Surrogate-model predictions for materials that may not exist (not first-principles results):

Compound & Functional & Remark & Schottky barrier height for electrons [eV] \\
\hline
monolayer MoSi2N4 on TiC(100) & ML-r2SCAN+rVV10 with HSE06 band edges & this method failed a lab check & 0.77 \\
Pb(100)/GaTe monolayer & ML-r2SCAN+rVV10 with HSE06 band edges & this method failed a lab check & 0.49 \\
Pt(110)/h-BN monolayer & ML-r2SCAN+rVV10 with HSE06 band edges & this method failed a lab check & 2.89 \\
VTe$_2$/SnO monolayer & ML-r2SCAN+rVV10 with HSE06 band edges & this method failed a lab check & 2.52 \\
Nb$_2$CS$_2$/ZrS$_3$ monolayer & ML-r2SCAN+rVV10 with HSE06 band edges & this method failed a lab check & 1.04 \\
monolayer WSSe (S side down) on Au(111) & ML-r2SCAN+rVV10 with HSE06 band edges & this method failed a lab check & 0.62 \\
Pd(110)/GaS monolayer & ML-r2SCAN+rVV10 with HSE06 band edges & this method failed a lab check & 1.11 \\
NbC(100)/α-In$_2$Se$_3$ monolayer (octahedral In down) & ML-r2SCAN+rVV10 with HSE06 band edges & this method failed a lab check & -0.53 \\
Td-WTe$_2$/MoSi$_2$N$_4$ monolayer & ML-r2SCAN+rVV10 with HSE06 band edges & this method failed a lab check & 0.95 \\
Ni(100)/InSe monolayer & ML-r2SCAN+rVV10 with HSE06 band edges & this method failed a lab check & 0.58 \\
monolayer arsenene on Sn(100) & ML-r2SCAN+rVV10 with HSE06 band edges & this method failed a lab check & 0.70 \\
NiSi$_2$(110)/GaSe monolayer & ML-r2SCAN+rVV10 with HSE06 band edges & this method failed a lab check & 1.31 \\